compound	method	remark	unrelaxed work of separation [J/m²]
crystalline Mo3AlC4 on amorphous ZrO2	ML-r²SCAN	a learned potential made the glass	2.30
Au3Os/a-SiO2 stack	ML-r²SCAN	a learned potential made the glass	0.09
crystalline ZrW/a-HfSiO4 stack	ML-r²SCAN	a learned potential made the glass	2.85
crystalline Ti3Ta on amorphous HfO2	ML-r²SCAN	a learned potential made the glass	4.29
Pt3Al/a-ZrO2 stack	ML-r²SCAN	a learned potential made the glass	1.85
crystalline Zr3RuN4 on amorphous Al2O3	ML-r²SCAN	a learned potential made the glass	1.82
crystalline Ta3HfN4/a-HfSiO4 stack	ML-r²SCAN	a learned potential made the glass	0.71
RuSc on amorphous Al2O3 with 7 O/nm² between them	ML-r²SCAN	a learned potential made the glass	3.06
largely disordered Lu3Pd/a-HfSiO4 stack	ML-r²SCAN	a learned potential made the glass	3.69
crystalline WN/a-HfSiO4 stack	ML-r²SCAN	a learned potential made the glass	1.38
crystalline Zr3AlC4/a-Al2O3 stack, with 2 interfacial O atoms per nm²	ML-r²SCAN	a learned potential made the glass	3.01
Ru3W/a-HfO2 stack, with 7 interfacial O atoms per nm²	ML-r²SCAN	a learned potential made the glass	2.29
crystalline MoZrC2/a-Al2O3 stack	ML-r²SCAN	a learned potential made the glass	1.31
Lu3Bi on amorphous Al2O3	ML-r²SCAN	a learned potential made the glass	2.81
crystalline MoTaN2 on amorphous ZrO2 with 7 O/nm² between them	ML-r²SCAN	a learned potential made the glass	4.22
MnSi3/a-Al2O3 stack, with 4.5 interfacial O atoms per nm²	ML-r²SCAN	a learned potential made the glass	2.28
crystalline Mo3ScN4 on amorphous Al2O3	ML-r²SCAN	a learned potential made the glass	1.53
Os3Sc/a-HfO2 stack	ML-r²SCAN	a learned potential made the glass	3.53
crystalline Ti3Hf/a-HfSiO4 stack, with 2 interfacial O atoms per nm²	ML-r²SCAN	a learned potential made the glass	3.02
Os3Al on amorphous HfSiO4	ML-r²SCAN	a learned potential made the glass	1.44
crystalline TaTc/a-ZrO2 stack	ML-r²SCAN	a learned potential made the glass	3.31
Ti3Be on amorphous SiO2	ML-r²SCAN	a learned potential made the glass	3.33
CaSb/a-SiO2 stack	ML-r²SCAN	a learned potential made the glass	1.31
HfMg/a-ZrO2 stack, with 2 interfacial O atoms per nm²	ML-r²SCAN	a learned potential made the glass	3.60